Formula  Functional  Remark  Estimated Tauc optical gap [eV]
amorphous In61As17Sb13Te9 (at.%)  ML-r²SCAN with HSE06's shift  a learned potential made the glass; this method failed a lab check  0.31
amorphous Si62B25Al13 oxynitride with 6% N  ML-r²SCAN with HSE06's shift  a learned potential made the glass; this method failed a lab check  6.78